Learned estimates of DFT results for materials that may not exist (not first-principles results):

According to ML-r²SCAN+rVV10, V₂Po₃S (Pm, #6) has a D(E_F) of 0.44 per eV per atom.
According to ML-r2SCAN, Ca₂MgS₃ (P-3m1, #164) (at 300 kelvin) has a phonon thermal conductivity κ_ph in grains of size 100 nm of 7 W/m-K.
At the ML-r2SCAN level, SrPt₂Sb (R-3m, #166) shows an atomisation energy per atom of 4.7 eV/atom.
According to ML-r2SCAN, Fe6Sn2Si (P-62m) has a magnetisation μ_0M of 1.36 T.
At the ML-r2SCAN level, Rh₅Ga₂ (I4/mmm, #139) shows an elastic tensor component C12 of 170 GPa.
At the ML-r²SCAN+rVV10 level, CsGa24Si6Te24 (P2) shows an E of 46 GPa.
At the ML-r2SCAN level, Sr₂Ag₃AuMg₄ (Fmmm, #69) shows an E_form (SOC) of -0.3 eV/atom.
According to ML-r²SCAN+rVV10, RbKSnF₆ (P312, #149) has a binding energy per atom relative to free atoms (SOC included) of 4.1 eV/atom.
At the ML-r2SCAN level, In₂FeNi₃Ge₆ (P4/nmm, #129) shows an imaginary part of the interband dielectric function at 3 eV of 18.
At the ML-r²SCAN+U+rVV10 level, Tl3Fe2F9 (P-3m1) shows an effective hole mass parallel to the ab plane of 2.3 m₀.
At the ML-r2SCAN level, Zr₄ScAlInCo₈ (Cmmm, #65) shows an imaginary part of the interband dielectric function at 1 eV of 14.
According to ML-r2SCAN, La₆SiSe₂S₃ (C2/m, #12) has a Debye sound velocity v_D of 3.0 km s⁻¹.
At the ML-r²SCAN shifted to the HSE06 gap level, PbBiGaO₅ (C2/m, #12) shows a birefringence at 589 nm of 0.15.
At the ML-r2SCAN level, YCoAl2 (Cmcm) shows an absorptive part ε_2 of the interband dielectric function averaged from 800 to 2500 nm of 28.
According to ML-r²SCAN+rVV10 shifted to the HSE06 gap, P₇H₁₁NSeS (P-1, #2) has a double refraction at long wavelengths of 0.22.
According to ML-r2SCAN, MnCr₂Mo (Immm, #71) has an elastic tensor component C66 of 96 GPa.